Within ML-r²SCAN, CoPt4Cu3 (P4/mmm) is found to have a shear elastic modulus of 76 GPa. Within ML-r²SCAN, Ba3Ag2Sn3 (Cmcm, no. 63) is found to have a shear elastic modulus of 18.2 GPa. Within ML-PBEsol, Lu2Mg2O5 (Cmcm, no. 63) is found to have a shear elastic modulus of 76 GPa. Within ML-r²SCAN, RbNdO2 (P63/mmc) is found to have a shear elastic modulus of 40.9 GPa. Y8Al12Sn3Pd12 (P-4m2, no. 115) was studied in ML-r²SCAN, where its shear elastic modulus equals 34.6 GPa. ordered Li2BaMg0.75Zn0.25P2O8 (P-1, no. 2) was studied in ML-r²SCAN, where its shear elastic modulus equals 45.4 GPa. Sr2MgIr2 (Immm, no. 71) was studied in ML-r²SCAN, where its shear elastic modulus equals 31.2 GPa. RbCa3GaAl2Ge3O14 (P1) was studied in ML-r2SCAN+rVV10, where its shear elastic modulus equals 35.9 GPa. Within ML-r²SCAN, Sr2Co3Ga4Al (P-4m2, no. 115) is found to have a shear elastic modulus of 36.3 GPa. Within ML-r²SCAN, La2Ru2Zn3 (C2/m, no. 12) is found to have a shear elastic modulus of 28.4 GPa. La6V4Cd3In2Pd15 (Cmmm, no. 65) was studied in ML-r²SCAN, where its shear elastic modulus equals 34.7 GPa. Within ML-r²SCAN, Ba3Sr2Mg5Si5 (P-31m) is found to have a shear elastic modulus of 30.5 GPa.